Estimated by a model fitted to DFT

compound; theory; remark; result
Pm-3m Pd3Sn(111) on Pm-3m NbRh3(111); estimated r²SCAN+rVV10; -; work per unit area to separate the interface into two free surfaces 4.23 J/m2
P6/mmm TaB2(0001) on P-3m1 MgO2H2(0001); estimated r²SCAN+rVV10; this method failed a lab check: work of separation; work per unit area to separate the interface into two free surfaces 0.47 J/m2
R-3m GeSb2Te4(0001) on R-3m KLaO2(10-14); estimated r²SCAN+rVV10; -; work per unit area to separate the interface into two free surfaces 0.37 J/m2
α-Ga(100) with a γ′-Cu₃Al(100) overlayer; estimated r²SCAN+rVV10; -; work per unit area to separate the interface into two free surfaces 2.26 J/m2
Pt(001) on ZrSi(210) (FeB structure); estimated r²SCAN+rVV10; this method has passed no lab check, and failed one on pairs that react; reversible work per unit area to separate the interface into two free surfaces 4.53 J/m2
tetragonal MnPd(101) with a hexagonal YGa₂(101̄1) overlayer; estimated r²SCAN+rVV10; -; work per unit area to separate the interface into two free surfaces 2.9 J/m2
B2 TbMg(110) with a tetragonal Sr₂Nb₅O₉(001) overlayer; estimated r²SCAN+rVV10; -; work per unit area to separate the interface into two free surfaces 1.95 J/m2
Pbcn FeAl3Si2(001) on P213 FeSi(100); estimated r²SCAN+rVV10; this method failed a lab check: work of separation; work per unit area to separate the interface into two free surfaces 4.25 J/m2
P-4m2 InGaSb2(100) [zincblende (110)] on Fm-3m CdF2(110); estimated r²SCAN+rVV10; -; work per unit area to separate the interface into two free surfaces 0.63 J/m2
chalcopyrite CuBS₂(101) with a rock-salt NaI(100) overlayer; estimated r²SCAN+rVV10; -; work per unit area to separate the interface into two free surfaces 0.5 J/m2
cubic Ir(100) with a cubic ZrMo₂(110) overlayer; estimated r²SCAN+rVV10; -; work per unit area to separate the interface into two free surfaces 5.87 J/m2
Fm-3m ThN(111) on F-43m BP(110); estimated r²SCAN+rVV10; this method failed a lab check: work of separation; work per unit area to separate the interface into two free surfaces 3.19 J/m2
rhombohedral AgInO₂(011̄2) with a cubic Pd₁₃Te₃(100) overlayer; estimated r²SCAN+rVV10; this method failed a lab check: work of separation; work per unit area to separate the interface into two free surfaces 1.48 J/m2
rhombohedral Pt₃Te₄(0001) with an orthorhombic Cu₃Ge(001) overlayer; estimated r²SCAN+rVV10; -; work per unit area to separate the interface into two free surfaces 1.08 J/m2
Pm-3m PrCd(110) on I-42d CuInS2(110); estimated r²SCAN+rVV10; this method failed a lab check: work of separation; work per unit area to separate the interface into two free surfaces 2 J/m2
P4/mmm BaNb7O9(001) on F-43m InP(100); estimated r²SCAN+rVV10; this method failed a lab check: work of separation; work per unit area to separate the interface into two free surfaces 1.32 J/m2